Estimated by a model fitted to DFT

With estimated r2SCAN+rVV10, we obtain for AgMg(110)/CaO(001) (remark: this method failed a lab check: a work of adhesion's change between two substrates) a work of interfacial separation per unit area of 0.69 J/m^2.

With estimated r2SCAN+rVV10, we obtain for β-Co(111) with a Cu(100) overlayer an interface separation energy of 3.51 J/m^2.

Calculations on SrPd$_2$(111) with a ZrRh$_3$(100) overlayer with estimated r2SCAN+rVV10 yield an interface separation energy of 2.53 J/m^2.

Calculations on P21/c MoO2(10-1) on I4/mcm CuAl2(110) with estimated r2SCAN+rVV10 yield an interface separation energy of 2.58 J/m^2.

Calculations on ScGe(111) with an In(101) overlayer with estimated r2SCAN+rVV10 yield an interface separation energy of 1.24 J/m^2.

With estimated r2SCAN+rVV10, we obtain for CoSi$_2$(110) with a Ta$_2$AlC(0001) overlayer an interface separation energy of 5.05 J/m^2.

With estimated r2SCAN+rVV10, we obtain for NbGa$_3$(112) with a SrSn(111) overlayer an interface separation energy of 1.57 J/m^2.

Calculations on Cu$_2$S(100) with a KZnF$_3$(110) overlayer with estimated r2SCAN+rVV10 yield an interface separation energy of 0.59 J/m^2.

With estimated r2SCAN+rVV10, we obtain for Ag$_2$O$_3$(110) with a Tc(0001) overlayer (remark: this method failed a lab check: work of separation) an interface separation energy of 5.34 J/m^2.

With estimated r2SCAN+rVV10, we obtain for Pnma PdSi(111) on Pmmn CuTe(001) an interface separation energy of 0.81 J/m^2.

With estimated r2SCAN+rVV10, we obtain for TaC(100) with a FePt(100) overlayer an interface separation energy of 3.26 J/m^2.

With estimated r2SCAN+rVV10, we obtain for Li(100) with a Nb(110) overlayer an interface separation energy of 1.68 J/m^2.

Calculations on WS$_2$(0001) with a PtSb(10$\bar{1}$0) overlayer with estimated r2SCAN+rVV10 (remark: this method failed a lab check: work of separation) yield an interface separation energy of 0.3 J/m^2.

With estimated r2SCAN+rVV10, we obtain for Ir$_3$Ge$_7$(110) with a TiN(100) overlayer an interface separation energy of 1.44 J/m^2.

Calculations on AlSb(100) with a SiB$_3$(100) overlayer with estimated r2SCAN+rVV10 yield an interface separation energy of 2.6 J/m^2.

With estimated r2SCAN+rVV10, we obtain for K$_2$S$_3$(110) with a V(110) overlayer (remark: this method failed a lab check: work of separation) an interface separation energy of 2.17 J/m^2.

With estimated r2SCAN+rVV10, we obtain for Cmmm Ta5B6(111) on Fm-3m Cu(111) an interface separation energy of 3.46 J/m^2.

With estimated r2SCAN+rVV10, we obtain for hexagonal ZnS(10$\bar{1}$0) with a NiSb(10$\bar{1}$1) overlayer (remark: this method failed a lab check: work of separation) an interface separation energy of 1.36 J/m^2.

Calculations on Fm-3m Au(100) on Pbcn Mo2C(111) with estimated r2SCAN+rVV10 yield an interface separation energy of 3.17 J/m^2.

With estimated r2SCAN+rVV10, we obtain for YMg(100) with a LuMg(111) overlayer an interface separation energy of 1.89 J/m^2.

Calculations on NbAs$_2$(20$\bar{1}$) with a Li(110) overlayer with estimated r2SCAN+rVV10 yield an interface separation energy of 2.27 J/m^2.

Calculations on Hf$_3$Ge$_2$(110) with a LaCd(111) overlayer with estimated r2SCAN+rVV10 yield an interface separation energy of 2.76 J/m^2.

With estimated r2SCAN+rVV10, we obtain for ZrRu(110) with a cubic TaN(100) overlayer an interface separation energy of 3.57 J/m^2.

With estimated r2SCAN+rVV10, we obtain for Re(0001) with a PtAl(110) overlayer an interface separation energy of 3.54 J/m^2.